Output of a DFT surrogate (not simulated directly):

ML-r2SCAN run on Ta3Ag7 [Cmmm] finished: shear modulus G = 40.2 GPa
ML-r2SCAN+rVV10 run on monolayer h-BN on Sb(01-12) finished: unrelaxed separation energy per unit area = 0.29 J/m^2
ML-r2SCAN+rVV10 run on LiPrSnSe3(105) surface [Imm2] finished: surface formation energy = 0.49 J/m^2
ML-r2SCAN run on CsAgPb2F6 [R-3] finished: electron effective mass = 1.02 m_e
an ML model of a dielectric-dependent hybrid + SOC run on β-Al1.25In0.5Ga0.25O3/β-AlxIn1−xGaO3 (x = 0.5) heterojunction (substrate: β-Ga2O3(−201)) (remark: this method failed a lab check) finished: valence band discontinuity ΔE_v (positive if higher in β-Al1.25In0.5Ga0.25O3) = -0.32 eV
ML-r2SCAN+rVV10 run on BaAg4Br6 [I-42m] finished: hole effective mass = 1.67 m_e
ML-r2SCAN+rVV10 with HSE06 band edges run on Ca3SnO (110)/tetragonal PbTiO3 (100) heterojunction finished: valence band discontinuity ΔE_v (positive if higher in Ca3SnO) = 3.21 eV
ML-r2SCAN+U run on CaCeCrTiO6 [Pc], at 300 K finished: κ_L (isotopically pure) = 5.2 W/m-K